Estimated by a model fitted to DFT

crystal, method, remark, work of separation W_sep [J/m²]
Fm-3m Pd(100) on Pnma Sr2Sn(100), ML-predicted r²SCAN+rVV10, this method failed a lab check: work of separation, 2.31